# Output of a DFT surrogate for possibly hypothetical materials (not calculations)

1. Mo host with La solute at T = 600 K: ML-DFT (r2SCAN) intergranular segregation free energy -2.16 eV
2. lithium manganate(V) (space group No. 59): ML-hybrid DFT (HSE06) estimated electronic band gap 3.64 eV